Estimates, from a fitted model

ML-estimated band gap E_g [electron volts]:
SnS₀.₅₅Se₀.₄₅: 1.0
KSr3PO6: 5.9
CuFMnO: 3.1
La₂Se₅Sn: 0.77
Br₃EuRb: 3.0
Cu₄Eu₂NdS₈: 1.3
GaInSeTe₂: 1.3
La₀.₇₆Y₀.₂₄Zn₃P₃: 0.47
Li₁.₃₆Rb₀.₆₄ZnSnSe₄: 1.9
Cl₀.₉₅Cu₀.₀₅ (Cmce): 2.3
Ba₃Cs₁₂Ge₃S₂₀Ta₂: 2.9
BeGaNdO4: 5.2
RbKGe2O5: 4.9
BaN₂Sn (R3̄m): 1.7
Br₂H₆MgN₂: 5.6
Sr₁.₃₆Eu₀.₆₄GeSe₄: 2.0